Estimates from a network trained on simulations for known or invented materials

compound	method	remark	result
Zn0.9375Cd0.0625Se0.625Te0.375–AlAs heterointerface grown on InP(001)	ML-HSE06 + SOC	this method failed a lab check	VBO (Zn0.9375Cd0.0625Se0.625Te0.375 − AlAs) -0.1 eV
GaAs0.75Sb0.25–In0.625Al0.375As0.75P0.25 heterointerface grown on InP(110)	ML-HSE06 + SOC	this method failed a lab check	VBO (GaAs0.75Sb0.25 − In0.625Al0.375As0.75P0.25) 0.6 eV
InP–AlAs heterointerface grown on In0.25Al0.75As0.75Sb0.25(001)	ML-HSE06 + SOC	this method failed a lab check	VBO (InP − AlAs) -0.1 eV
AlSb–Zn0.3125Mg0.6875Te heterointerface grown on InAs(001)	ML-HSE06 + SOC	this method failed a lab check	VBO (AlSb − Zn0.3125Mg0.6875Te) 0.9 eV
InAs–In0.25Al0.5Ga0.25Sb heterointerface grown on Al0.9375Ga0.0625Sb(001)	ML-HSE06 + SOC	this method failed a lab check	VBO (InAs − In0.25Al0.5Ga0.25Sb) -0.4 eV
InAs–GaP heterointerface grown on GaSb(001)	ML-HSE06 + SOC	this method failed a lab check	VBO (InAs − GaP) -0.1 eV
Zn0.5Cd0.5Se/In0.875Ga0.125As0.6875P0.3125 on InP(110)	ML-HSE06 + SOC	this method failed a lab check	VBO (Zn0.5Cd0.5Se − In0.875Ga0.125As0.6875P0.3125) -0.8 eV
Al0.4375Ga0.5625Sb/In0.8125Al0.1875As0.8125Sb0.1875 on InAs(001)	ML-HSE06 + SOC	this method failed a lab check	VBO (Al0.4375Ga0.5625Sb − In0.8125Al0.1875As0.8125Sb0.1875) 0.3 eV
InAs–GaAs0.25Sb0.75 heterointerface grown on CdS0.125Se0.875(110)	ML-HSE06 + SOC	this method failed a lab check	VBO (InAs − GaAs0.25Sb0.75) -0.5 eV
Al0.1875Ga0.8125N–In0.0625Al0.9375N heterointerface grown on Al0.5Ga0.5N(0001)	ML-HSE06 + SOC	this method failed a lab check	VBO (Al0.1875Ga0.8125N − In0.0625Al0.9375N) 0.5 eV
Cd0.125Mg0.875Te–CdSe0.8125Te0.1875 heterointerface grown on MgSe0.375Te0.625(001)	ML-HSE06 + SOC	this method failed a lab check	VBO (Cd0.125Mg0.875Te − CdSe0.8125Te0.1875) 0.0 eV
ZnS0.5Te0.5/In0.1875Al0.375Ga0.4375P on GaAs(001)	ML-HSE06 + SOC	this method failed a lab check	VBO (ZnS0.5Te0.5 − In0.1875Al0.375Ga0.4375P) 0.2 eV